ML-PBEsol gives a neutral vacancy on the N sublattice (VN) in Mo5Pt3N2 (molybdenum platinum nitride) (Fd-3m) (in the nitrogen-rich limit) an energy of formation of 2.08 eV.
ML-r2SCAN+U gives a neutral O vacancy in VHf4O8 (P-1) (O-rich) an energy of formation of 6.41 eV.
ML-r2SCAN+rVV10 gives a neutral vacancy on the Se sublattice (VSe) in AgGaSnSe4 (silver gallium tin selenide) (I-4) (in the selenium-rich limit) an energy of formation of 1.78 eV.
ML-r2SCANh gives a neutral vacancy on the Te sublattice (VTe) in La2SnTe (lanthanum tin telluride) (I4_1/amd) (in the tellurium-rich limit) an energy of formation of 4.69 eV.
ML-r2SCAN+rVV10 gives a neutral vacancy on the S sublattice (VS) in BeSc2S4 (beryllium scandium sulfide) (Fd-3m) (in the sulfur-rich limit) an energy of formation of 3.51 eV.
ML-r2SCAN predicts that a neutral vacancy on the Sr sublattice (VSr) in Sr6Zr2TiO12 (strontium zirconium titanium oxide) (I4/mmm) (in the strontium-rich limit) has an energy of formation of 8.06 eV.
ML-r2SCAN+rVV10 predicts that a neutral vacancy on the Cr sublattice (VCr) in CrB2O6 (I-42m) (in the chromium-rich limit) has an energy of formation of 10.67 eV.
ML-r2SCAN gives a neutral Zn vacancy in Cu2ZnGeTe4 (I-42m) (Zn-rich) an energy of formation of 1.08 eV.
ML-r2SCAN gives a neutral vacancy on the Zr sublattice (VZr) in intermetallic ZrNiSn (F-43m) (in the zirconium-rich limit) an energy of formation of 5.18 eV.
ML-r2SCAN predicts that a neutral vacancy on the O sublattice (VO) in BaNb2Si4O14 (Cmm2) (in the oxygen-rich limit) has an energy of formation of 5.47 eV.
ML-r2SCAN gives a neutral vacancy on the Si sublattice (VSi) in Ba4InSi (barium indium silicide) (P-1) (in the silicon-rich limit) an energy of formation of 1.18 eV.
ML-r2SCAN gives a neutral vacancy on the N sublattice (VN) in ScHfN2 (scandium hafnium nitride) (R-3m) (in the nitrogen-rich limit) an energy of formation of 4.44 eV.
ML-r2SCAN predicts that a neutral vacancy on the Pt sublattice (VPt) in SiPtC (P4_2cm) (in the platinum-rich limit) has an energy of formation of 1.97 eV.
ML-PBEsol gives a neutral O vacancy in Ba2ZrTa12RuO17 (Fm-3m) (O-rich) an energy of formation of 5.10 eV.
ML-r2SCAN gives a neutral vacancy on the O sublattice (VO) in PtAs2O6 (P-31m) (in the oxygen-rich limit) an energy of formation of 3.10 eV.
ML-r2SCAN gives a neutral vacancy on the Sr sublattice (VSr) in ordered Ba0.5Sr0.5PtO3 (P31m) (in the strontium-rich limit) an energy of formation of 8.42 eV.